SrCa<sub>2</sub>Y<sub>3</sub>Ni<sub>6</sub>As<sub>6</sub> (space group P-3m1)
functional: ML-r2SCAN
longitudinal sound velocity: 5.07 km/s

copper aluminum oxide CuAl<sub>4</sub>O<sub>7</sub> (space group Cmcm)
functional: ML-r2SCAN
longitudinal sound velocity: 8.72 km/s